Surrogate-model predictions

Q: What does surrogate r2SCAN+rVV10 give for ScPdSb(110) grown on CuGaSe₂(110)?
A: The work of separation is 1.2 J/m².

Q: What does surrogate r2SCAN+rVV10 give for CoS₂(100) grown on MnAl(001)?
A: The work of separation is 3.2 J/m².

Task: estimate the surrogate r2SCAN+rVV10 result for Zr₃Ge(100) grown on NaYS₂(101̄4) (remark: this method failed a lab check: work of separation).
Answer: work of separation 1.4 J/m²

Q: What does surrogate r2SCAN+rVV10 give for CdCN₂(112̄0) grown on cubic C(110)?
A: The work of separation is 1.3 J/m².

Task: estimate the surrogate r2SCAN+rVV10 result for ThP(100) grown on SrSnO₃(010) (remark: this method failed a lab check: work of separation).
Answer: work of separation 2.6 J/m²

Q: What does surrogate r2SCAN+rVV10 give for Zn(101̄0) grown on PbS(111) (remark: this method failed a lab check: work of separation)?
A: The work of separation is 0.4 J/m².

Q: What does surrogate r2SCAN+rVV10 give for hexagonal NbN(101̄1) grown on Cr(111)?
A: The work of separation is 3.9 J/m².

Task: estimate the surrogate r2SCAN+rVV10 result for RuTe₂(100) grown on Na₃OCl(110).
Answer: work of separation 0.6 J/m²

Q: What does surrogate r2SCAN+rVV10 give for MgO₂H₂(0001) grown on La₂Pd₂O₅(110)?
A: The work of separation is 1 J/m².

Q: What does surrogate r2SCAN+rVV10 give for I4/mmm VNi3(101) on F-43m AlSb(110) (remark: this method failed a lab check: work of separation)?
A: The work of separation is 3.3 J/m².

Task: estimate the surrogate r2SCAN+rVV10 result for Pm-3m TiIr3(100) on R-3m RbTmS2(10-11) (remark: this method failed a lab check: work of separation).
Answer: work of separation 1.6 J/m²

Task: estimate the surrogate r2SCAN+rVV10 result for Cmmm Ta5B6(010) on P63mc AlN(10-10) (remark: this method failed a lab check: work of separation).
Answer: work of separation 2.8 J/m²

Task: estimate the surrogate r2SCAN+rVV10 result for NbAs(101) grown on Rb₂S₅(001) (remark: this method failed a lab check: work of separation).
Answer: work of separation 1.9 J/m²

Task: estimate the surrogate r2SCAN+rVV10 result for FeAl₆(111) grown on Ni(100).
Answer: work of separation 4.5 J/m²

Task: estimate the surrogate r2SCAN+rVV10 result for YB₁₂(111) grown on Li(110).
Answer: work of separation 3.1 J/m²

Task: estimate the surrogate r2SCAN+rVV10 result for Fm-3m Ag(100) on P-6m2 TaN(10-10).
Answer: work of separation 1.7 J/m²

Q: What does surrogate r2SCAN+rVV10 give for TiIr₃(100) grown on HfW₂(100)?
A: The work of separation is 6.3 J/m².

Task: estimate the surrogate r2SCAN+rVV10 result for P63/mmc Ti(0001) on P63/mmc Zr(10-11).
Answer: work of separation 3.8 J/m²

Q: What does surrogate r2SCAN+rVV10 give for LaCuO₃(112̄0) grown on Ti₂AlN(0001)?
A: The work of separation is 7.4 J/m².

Task: estimate the surrogate r2SCAN+rVV10 result for BaCu₂Se₂(101) grown on Sr₂NI(0001).
Answer: work of separation 1 J/m²

Q: What does surrogate r2SCAN+rVV10 give for CuAu₃(110) grown on Si₃Ge(112) [diamond structure (110)] (remark: this method failed a lab check: work of separation)?
A: The work of separation is 2.7 J/m².

Q: What does surrogate r2SCAN+rVV10 give for PtAl(110) grown on HfRu(110)?
A: The work of separation is 3.8 J/m².

Task: estimate the surrogate r2SCAN+rVV10 result for F-43m BeTe(100) on R-3m NaYS2(10-14).
Answer: work of separation 0.9 J/m²

Task: estimate the surrogate r2SCAN+rVV10 result for P6/mmm ZrB2(10-11) on F-43m Li2AgSb(100) (remark: this method failed a lab check: work of separation).
Answer: work of separation 2.2 J/m²

Q: What does surrogate r2SCAN+rVV10 give for Ccce AuSn4(010) on Pm-3m LaSn3(100)?
A: The work of separation is 1.4 J/m².

Q: What does surrogate r2SCAN+rVV10 give for bcc W(111) grown on LaTe(100)?
A: The work of separation is 1.9 J/m².

Task: estimate the surrogate r2SCAN+rVV10 result for P63/mmc Lu(0001) on P6/mmm YCo5(0001).
Answer: work of separation 4.3 J/m²

Task: estimate the surrogate r2SCAN+rVV10 result for Pnma NiSi(001) on Pa-3 ZnSe2(100) (remark: this method failed a lab check: work of separation).
Answer: work of separation 1.4 J/m²

Task: estimate the surrogate r2SCAN+rVV10 result for Fm-3m PtIn2(110) on P-31c Ti6O(10-10).
Answer: work of separation 3.2 J/m²

Task: estimate the surrogate r2SCAN+rVV10 result for Ag(111) on a Ni₂B(101) (CuAl2 type) substrate (remark: this method has passed no lab check, and failed one on pairs that react).
Answer: work of separation 2.8 J/m²

Q: What does surrogate r2SCAN+rVV10 give for Zr(0001) on an YF₃(111) (β-YF3 type) substrate (remark: this method failed a lab check: a work of adhesion's change between two substrates)?
A: The work of separation is 1.3 J/m².

Q: What does surrogate r2SCAN+rVV10 give for SrGa₄(103) grown on BaMg₂P₂(101̄1) (remark: this method failed a lab check: work of separation)?
A: The work of separation is 1.1 J/m².